crystalline W3YN4 gate on HfO2, with 7 interfacial O atoms per nm² | ML-DFT-r2SCAN (remark: a learned potential made the glass) | unrelaxed Wad 3.9 J/m^2
crystalline Sc3Hf gate on ZrO2 | ML-DFT-r2SCAN (remark: a learned potential made the glass) | unrelaxed Wad 5.1 J/m^2
crystalline W3Zr gate on ZrO2 | ML-DFT-r2SCAN (remark: a learned potential made the glass) | unrelaxed Wad 3.8 J/m^2
W3Nb gate on ZrO2 | ML-DFT-r2SCAN (remark: a learned potential made the glass) | unrelaxed Wad 3.3 J/m^2
ZrSi3 gate on HfO2 | ML-DFT-r2SCAN (remark: a learned potential made the glass) | unrelaxed Wad 1.7 J/m^2
crystalline NbAlC2 gate on HfO2, with 7 interfacial O atoms per nm² | ML-DFT-r2SCAN (remark: a learned potential made the glass) | unrelaxed Wad 3.2 J/m^2
TaZn gate on HfO2 | ML-DFT-r2SCAN (remark: a learned potential made the glass) | unrelaxed Wad 1.5 J/m^2
Tl3Lu on amorphous Al2O3 | ML-DFT-r2SCAN (remark: a learned potential made the glass) | unrelaxed Wad 1.1 J/m^2
CdTc gate on Al2O3 | ML-DFT-r2SCAN (remark: a learned potential made the glass) | unrelaxed Wad 0.6 J/m^2
Cd3Ir on amorphous ZrO2 | ML-DFT-r2SCAN (remark: a learned potential made the glass) | unrelaxed Wad 0.7 J/m^2
crystalline NbZr gate on ZrO2 | ML-DFT-r2SCAN (remark: a learned potential made the glass) | unrelaxed Wad 4.0 J/m^2
Co3Y on amorphous HfO2 | ML-DFT-r2SCAN (remark: a learned potential made the glass) | unrelaxed Wad 3.1 J/m^2
crystalline WMoC2 gate on ZrO2 | ML-DFT-r2SCAN (remark: a learned potential made the glass) | unrelaxed Wad 1.6 J/m^2
crystalline AuTc gate on ZrO2 | ML-DFT-r2SCAN (remark: a learned potential made the glass) | unrelaxed Wad 1.5 J/m^2
crystalline ReTi gate on ZrO2, with 2 interfacial O atoms per nm² | ML-DFT-r2SCAN (remark: a learned potential made the glass) | unrelaxed Wad 4.3 J/m^2
crystalline Pt3Au gate on HfSiO4 | ML-DFT-r2SCAN (remark: a learned potential made the glass) | unrelaxed Wad 0.6 J/m^2
CaHf gate on Al2O3, with 7 interfacial O atoms per nm² | ML-DFT-r2SCAN (remark: a learned potential made the glass) | unrelaxed Wad 2.5 J/m^2
largely disordered Zr3Pt gate on HfO2 | ML-DFT-r2SCAN (remark: a learned potential made the glass) | unrelaxed Wad 3.9 J/m^2
Au3Ru gate on HfO2 | ML-DFT-r2SCAN (remark: a learned potential made the glass) | unrelaxed Wad 0.7 J/m^2
crystalline V3WN4 gate on Al2O3, with 2 interfacial O atoms per nm² | ML-DFT-r2SCAN (remark: a learned potential made the glass) | unrelaxed Wad 2.3 J/m^2
AgRu gate on Al2O3 | ML-DFT-r2SCAN (remark: a learned potential made the glass) | unrelaxed Wad 0.6 J/m^2
Co3Nb on amorphous Al2O3 | ML-DFT-r2SCAN (remark: a learned potential made the glass) | unrelaxed Wad 2.1 J/m^2
crystalline Al3W gate on Al2O3 | ML-DFT-r2SCAN (remark: a learned potential made the glass) | unrelaxed Wad 1.8 J/m^2
IrNi gate on HfO2, with 4.5 interfacial O atoms per nm² | ML-DFT-r2SCAN (remark: a learned potential made the glass) | unrelaxed Wad 2.3 J/m^2